formula	symmetry	case	method	phonon thermal conductivity for a grain size of 100 nm [W/m·K]
LiFeO2	I41/amd	at 300 K	ML-r²SCAN+U	4
GaBiAg2S2Se2	C2, No. 5	at 300 K	ML-r²SCAN+rVV10	0.38
NaLi5S3	Imm2	at 300 K	ML-r²SCAN+rVV10	2.6
AlMnCe3S7	P6_3, No. 173	at 300 K	ML-r2SCAN meta-GGA	1.2
HfCa6O8	Fm-3m, No. 225	at 300 K	ML-r²SCAN+U	5
InCdSbTeSe3	P1, No. 1	at 300 K	ML-r²SCAN+rVV10	0.8
BiLaTe3	P2_1/m, No. 11	at 300 K	ML-r²SCAN+rVV10	0.8
LaHS	P6_3/mmc, No. 194	at 300 K	ML-r2SCAN meta-GGA	7